Formula & Space group & Theory & Highest phonon frequency ω$_{max}$ [1/cm] \\
\hline
Mg4La6O12Se & I-43m & ML-r²SCAN & 659 \\
Ac$_{2}$Al$_{3}$Ga$_{3}$Se$_{3}$S$_{6}$ & P4$_{2}$/mnm & ML-r²SCAN & 496 \\
CaNiW$_{2}$O$_{8}$ & P1 & ML-r2SCAN+U & 970 \\
AsBO$_{3}$ & Cc & ML-r2SCAN+rVV10 & 1408 \\
La$_{2}$NiTiO$_{6}$ & P2$_{1}$/m & ML-r2SCAN+U & 754 \\
BaCaCuO3 & C2/m & ML-r²SCAN & 588 \\
CaFeF5 & C2/c & ML-r2SCAN+U & 662 \\
K₄Sc₃CeSe₈ (potassium scandium cerium selenide) & R3̄m, No. 166 & ML-r2SCAN+rVV10 & 263 \\
F$_{3}$PbC & Pm$\bar{3}$m & ML-r²SCAN & 1449 \\
FeCrBiO$_{6}$ & P4$_{2}$nm & ML-r2SCAN+U & 728 \\
Ca6Se5Po & C2/m & ML-r²SCAN & 257 \\
Sn$_{2}$Ge & P4$_{2}$/ncm & ML-r²SCAN & 226 \\